Surrogate-model predictions (not first-principles results).

compound  symmetry  method  ΔE_f [eV per atom]
GaLa2Pt3Sn4  P-4m2, #115  ML-r²SCAN  -0.9